These calculated values have been blurred a little, so none is exact.

System: a vertical PtSeTe/WSeS heterostructure of monolayers; functional: approximate r2SCAN+rVV10 with HSE06 band edges; electron barrier from the lower sheet into the upper: 0.10 eV.
For reference, the approximate r2SCAN+rVV10 with HSE06 band edges electron barrier from the lower sheet into the upper for a vertical InSe/MoS2 heterostructure of monolayers is 0.2 eV.
The table lists the approximate r2SCAN+rVV10 with HSE06 band edges electron barrier from the lower sheet into the upper for a vertical ZrNCl/HfSeS heterostructure of monolayers as about 0.56 eV.
Turning to a vertical MgCl2/WSi2N4 heterostructure of monolayers, the approximate r2SCAN+rVV10 with HSE06 band edges electron barrier from the lower sheet into the upper amounts to 1.40 eV.
Note that the approximate r2SCAN+rVV10 with HSE06 band edges electron barrier from the lower sheet into the upper for a vertical MoSe2/GeBi2Te4 heterostructure of monolayers is about 1.0 eV.
In the approximate r2SCAN+rVV10 with HSE06 band edges description of LaOCl on WS2, the electron barrier from the lower sheet into the upper is about 1.60 eV.
Property: electron barrier from the lower sheet into the upper; system: Bi2Te2S on GeBi2Te4; approximate r2SCAN+rVV10 with HSE06 band edges value: -0.34 eV.
